At the ML-r2SCAN level, B7 La2 Ni12 (P-6, No. 174) shows a ⟨ε2^inter⟩ (800–2500 nm) of 42.
At the ML-r2SCAN level, In4 La2 Mg1 Sn3 (P-4m2, No. 115) shows a ⟨ε2^inter⟩ (800–2500 nm) of 53.
At the ML-r2SCAN level, Al1 Ca6 Y1 (Amm2, No. 38) shows a ⟨ε2^inter⟩ (800–2500 nm) of 35.
At the ML-r2SCAN level, Ge1 Ir3 Rh6 W1 Y4 (P4mm, No. 99) shows a ⟨ε2^inter⟩ (800–2500 nm) of 43.
At the ML-r2SCAN level, LaYIn2 (Fm-3m) shows a ⟨ε2^inter⟩ (800–2500 nm) of 34.
According to ML-r2SCAN, ZrSc2Bi2Sb2Pt5 (P3m1) has a ⟨ε2^inter⟩ (800–2500 nm) of 22.
According to ML-r2SCAN, Au12 B5 Mn1 (Immm, No. 71) has a ⟨ε2^inter⟩ (800–2500 nm) of 45.
At the ML-r2SCAN level, Al3 Gd7 Sc14 (Fm-3m, No. 225) shows a ⟨ε2^inter⟩ (800–2500 nm) of 41.